Estimates for ideal, clean interfaces

surrogate r2SCAN+rVV10 run on ScSi(001) [Cmcm] on a ThRh3(100) [Pm-3m] substrate finished: W_sep = 4.93 J/m2
surrogate r2SCAN+rVV10 run on Fm-3m TaC(100) on I41md NbAs(001) finished: W_sep = 3.2 J/m2